At the ML-DFT-HSE06 level, N on O's site in Ba2Zn(BO3)2 in R-3m (remark: further charges may be stable) shows a (1+/0) CTL above the VBM of 0.48 eV.
According to ML-r2SCAN with HSE06 band edges, substitutional Zr on the Sm site (ZrSm) in ZnSmCsTe3 in Cmcm (remark: further charges may be stable; 4f levels left out) has a (1+/0) CTL above the VBM of 1.25 eV.
At the ML-DFT-HSE06 level, Zn at an interstitial site (Zn_i) in AuAg3Se2 in I4132 (remark: further charges may be stable) shows a (1+/0) CTL above the VBM of 0.85 eV.
According to ML-DFT-HSE06, a missing Fe atom (VFe) in RuFeHfSi in P21 (remark: further charges may be stable) has a (1+/0) CTL above the VBM of 0.34 eV.
According to ML-DFT-HSE06, Ga on the Ba site (GaBa) in Ga2Ba3O6 in I4/mmm (remark: further charges may be stable) has a (1+/0) CTL above the VBM of 2.44 eV.
At the ML-PBE0 level, substitutional F on the O site (FO) in Ga2O3 in C2/m (remark: further charges may be stable) shows a (1+/0) CTL above the VBM of 4.82 eV.
According to ML-DFT-HSE06, substitutional Se on the P site (SeP) in BiIn27P26 in F-43m (remark: further charges may be stable) has a (1+/0) CTL above the VBM of 1.14 eV.
According to ML-DD-RSH-CAM, a missing O atom (Va_O) in VNaO3 in Pnma (remark: further charges may be stable) has a (1+/0) CTL above the VBM of 5.08 eV.